HgBeSe2 in I-42d / ML-r2SCAN+rVV10 / average lattice thermal conductivity κL at room temperature without isotope scattering (Boltzmann transport equation, r2SCAN): 1.47 W/m·K
TaW2N5 in P31m / ML-r2SCAN / average lattice thermal conductivity κL at room temperature without isotope scattering (Boltzmann transport equation, r2SCAN): 33 W/m·K